ML-r2SCAN+rVV10 gives glassy Ca–B–Pb–O (21.1 at.% Ca, 20.2 at.% B, 3.6 at.% Pb and 55.1 at.% O) (remark: a learned potential made the glass) a density of 3.42 g/cm³.
ML-r²SCAN predicts that KAlH4 in #88 has a hole mass of 3.15 m_e.